Q: What does ML-r2SCAN+U shifted to the HSE06 gap give for LaV(HFeO4)2 [P1]?
A: The optical absorption coefficient for vertical transitions at a wavelength of 589 nm is 0.0 per μm.

Task: estimate the ML-r2SCAN shifted to the HSE06 gap + spin-orbit coupling result for Sr6La2Sn4Se13 [#4].
Answer: optical absorption coefficient for vertical transitions at a wavelength of 589 nm 10.9 per μm

Task: estimate the ML-r2SCAN shifted to the HSE06 gap + spin-orbit coupling result for ScTaIr2Sb2 [#31].
Answer: optical absorption coefficient for vertical transitions at a wavelength of 589 nm 5.6 per μm

Task: estimate the ML-r2SCAN+rVV10 shifted to the HSE06 gap result for Pa2OCl8 [#71].
Answer: optical absorption coefficient for vertical transitions at a wavelength of 589 nm 0.0 per μm

Task: estimate the ML-r2SCAN+U shifted to the HSE06 gap result for CoPdSO6 [#102].
Answer: optical absorption coefficient for vertical transitions at a wavelength of 589 nm 27.5 per μm

Task: estimate the ML-r2SCAN shifted to the HSE06 gap result for K2PdH6 [#63].
Answer: optical absorption coefficient for vertical transitions at a wavelength of 589 nm 0.0 per μm

Task: estimate the ML-r2SCAN shifted to the HSE06 gap result for HZrON [#123].
Answer: optical absorption coefficient for vertical transitions at a wavelength of 589 nm 0.0 per μm

Q: What does ML-r2SCAN+rVV10 shifted to the HSE06 gap give for Cs2PaI2Br4 [#12]?
A: The optical absorption coefficient for vertical transitions at a wavelength of 589 nm is 0.0 per μm.

Q: What does ML-r2SCAN+rVV10 shifted to the HSE06 gap give for LaI4 [#148]?
A: The optical absorption coefficient for vertical transitions at a wavelength of 589 nm is 0.0 per μm.

Task: estimate the ML-r2SCAN shifted to the HSE06 gap result for tribarium tungstate (Ba3WO6) [#148].
Answer: optical absorption coefficient for vertical transitions at a wavelength of 589 nm 0.0 per μm

Task: estimate the ML-r2SCAN+rVV10 shifted to the HSE06 gap result for La6UTe12 [#148].
Answer: optical absorption coefficient for vertical transitions at a wavelength of 589 nm 15.8 per μm

Task: estimate the ML-r2SCAN shifted to the HSE06 gap result for BiAgO2 [#163].
Answer: optical absorption coefficient for vertical transitions at a wavelength of 589 nm 0.0 per μm